At the ML-r²SCAN+rVV10 shifted to the HSE06 gap level, Ho11 Rb6 Te36 Tm11 [No. 2] shows a long-wavelength birefringence of 0.138.

According to ML-r²SCAN shifted to the HSE06 gap, Ca5 N10 Si3 Sn2 [No. 1] has a long-wavelength birefringence of 0.059.

According to ML-r²SCAN+rVV10 shifted to the HSE06 gap, Fr2 O2 S2 U1 [No. 12] has a long-wavelength birefringence of 0.28.

According to ML-r²SCAN+rVV10 shifted to the HSE06 gap, I6 K2 Rb1 Tl3 [No. 12] has a long-wavelength birefringence of 0.0101.

At the ML-r²SCAN shifted to the HSE06 gap level, Na4Ti12AlGa3O32 [C2/c] shows a long-wavelength birefringence of 0.084.

At the ML-r²SCAN+rVV10 shifted to the HSE06 gap level, Al4 Cr5 O14 Sc2 [No. 160] shows a long-wavelength birefringence of 0.059.

At the ML-r²SCAN+rVV10 shifted to the HSE06 gap level, KAcTeS [R3m] shows a long-wavelength birefringence of 0.117.

At the ML-r²SCAN+rVV10 shifted to the HSE06 gap level, Ir1 P1 S4 [No. 12] shows a long-wavelength birefringence of 0.57.